Machine-learning estimates, not calculations

surrogate r2SCAN+rVV10 predicts that Ta2GaC(0001) on FeAs2(001) (remark: this method failed a lab check: work of separation) has a separation work of 4.3 J/m².
surrogate r2SCAN+rVV10 predicts that AlGaN2(010) [wurtzite (10-10)] on YCuS2(100) has a separation work of 0.74 J/m².
surrogate r2SCAN+rVV10 predicts that Ti3InN(100) on KN3(001) (remark: this method failed a lab check: work of separation) has a separation work of 1.86 J/m².
surrogate r2SCAN+rVV10 predicts that TaSi2(10-10) on Y2C(10-14) has a separation work of 2.87 J/m².